At the ML-r²SCAN+rVV10 level, BaGaMo2Se2S2 (P63mc) shows a ħω_p of 1.78 eV. At the ML-r2SCAN meta-GGA level, Pt4Ir2N5 (P-62c) shows a ħω_p of 3.90 eV. At the ML-r2SCAN meta-GGA level, AgSn (Fm-3m) shows a ħω_p of 9.27 eV. According to ML-r2SCAN meta-GGA, V2Rh9Cu (P4/mmm) has a ħω_p of 4.87 eV.